Surrogate-model predictions for real and hypothetical materials (not simulated directly):

According to ML-r2SCAN, Hf2ZrCu4 in I4/mmm has a max. plasma freq. of 3.8 eV.
According to ML-r2SCAN, VW in Cmmm has a max. plasma freq. of 7.7 eV.
At the ML-r2SCAN level, Ho3Ir3Ge8 in Immm shows a max. plasma freq. of 3.1 eV.
According to ML-r²SCAN+rVV10, Y2MgP in R-3m has a max. plasma freq. of 3.1 eV.
At the ML-r2SCAN level, Ir3Sc2Ga4 in C2/m shows a max. plasma freq. of 4.5 eV.
According to ML-r²SCAN+rVV10, Ca2RhSi in R3m has a max. plasma freq. of 5.2 eV.
At the ML-r2SCAN level, La2CoCu2Si4Tc in P4mm shows a max. plasma freq. of 3.4 eV.
According to ML-r2SCAN, ScHf2Co9 in R-3m has a max. plasma freq. of 3.1 eV.
At the ML-r2SCAN level, MgMn4Zn8 in I4/mmm shows a max. plasma freq. of 3.7 eV.
At the ML-r2SCAN level, RhAuZn2 in P4/mmm shows a max. plasma freq. of 6.0 eV.
According to ML-r2SCAN, Sc12MgIn3 in P4/mmm has a max. plasma freq. of 2.5 eV.
According to ML-r2SCAN, ScPd8Sn2 in Immm has a max. plasma freq. of 4.8 eV.